| Compound | Symmetry | System | Method | Remark | Result |
|---|---|---|---|---|---|
| Sc2SiHgS3O3 | P-1 | - | ML-HSE06 hybrid DFT | - | static dielectric constant 17.0 |
| K3MnPt2Sn4O14 | P-1 | - | ML-r2SCAN meta-GGA | - | estimated band gap 0.96 eV |
| La in contact with AlN(000-1) | - | - | ML-r²SCAN with HSE06 band edges | this method failed a lab check | electron injection barrier 2.44 eV |
| PtCoO2(11-20) deposited on Ge2ON2(010) | - | - | ML-r²SCAN+rVV10 with HSE06 band edges | this method failed a lab check | electron injection barrier 2.47 eV |
| SiMgYON glass (21.7 at.% Si, 13.3 at.% Mg, 5.2 at.% Y, 50.2 at.% O and 9.6 at.% N) | - | - | ML-r2SCAN meta-GGA | a learned potential made the glass | estimated bandgap with tail states 3.69 eV |
| GaAlSb2(001) | P-4m2 | from the bulk band edges | ML-HSE06 hybrid DFT | - | IP 4.83 eV |
| La(111)/TaN-terminated ε-Fe2N-type Ta2N(10−11) | - | - | ML-r²SCAN+rVV10 | this method failed a lab check | ideal work of separation 2.67 J/m² |
| Sr3Te2RuO9(010) | P-1 | - | an ML model of the study of adsorption in HSE06+D4 (starting from r²SCAN's structures) | - | OH adsorption energy (HSE06+D4) 0.45 eV |
| Ra2CoF6 | I4/mmm | - | ML-r²SCAN+U | - | rigidity modulus 28.5 GPa |
| indium in silver at 500 K | - | - | ML-r2SCAN meta-GGA | - | free energy of grain boundary segregation -0.13 eV |
| amorphous P18Si12Se70 | - | - | ML-HSE06 hybrid DFT | a learned potential made the glass | estimated energy gap excluding band tails 2.41 eV |
| silicon lanthanum aluminum oxide glass (La/(Si+La+Al) = 0.3, Al/(Si+La+Al) = 0.24) | - | - | an ML model of a learned potential | - | mass density (ρ) 3.76 g/cc |
| YMoSb | P4/nmm | - | ML-r²SCAN, quasi-harmonic to first order | - | α_V/3 at 300 K (r2SCAN) 8.8 10⁻⁶/K |
| CaAlTeO6 | R-3m | - | ML-r²SCAN+rVV10 | - | estimated band gap 0.00 eV |
| Al2ZnSiP6 | P-6 | - | ML-r2SCAN meta-GGA | - | optical dielectric constant calculated with r2SCAN 9.9 |
| bismuth aluminum silicon tellurium oxide glass (Al/(Bi+Al+Si+Te) = 0.33, Si/(Bi+Al+Si+Te) = 0.16, Te/(Bi+Al+Si+Te) = 0.11) | - | - | ML-r²SCAN with HSE06's shift | a learned potential made the glass; this method failed a lab check | estimated Tauc gap 3.86 eV |
| Na2CaMg2Zn8As8 | Fdd2 | - | ML-r2SCAN meta-GGA | - | effective hole mass 0.56 m_e |
| LiNbTeS(100) | Pnma | - | ML-r²SCAN+rVV10 | - | specific surface energy 0.68 J/m² |
| CuMnSiO5 | Pnma | - | ML-r²SCAN+U | - | estimated band gap 0.94 eV |
| Au(110) covered by Al(110) | - | - | ML-r²SCAN+rVV10 | this method failed a lab check | ideal work of separation 2.90 J/m² |
| ZnS0.25Se0.125Te0.625/InxGa1−xAs (x = 0.4375), coherently strained to (001)-oriented Al0.75Ga0.25Sb | - | - | ML-HSE06 + spin-orbit coupling | this method failed a lab check | E_c(second layer) - E_c(first layer) -0.96 eV |
| NiCu6Sn(201) | P4/nmm | - | ML-r2SCAN meta-GGA | - | specific surface energy 1.42 J/m² |
| ZrPd2 | Fd-3m | (100) surface | ML-r2SCAN meta-GGA | - | specific surface energy 1.63 J/m² |
| Pd | Fm-3m | dilute V solute | ML-r2SCAN meta-GGA | - | solution energy relative to the elemental solute -1.54 eV |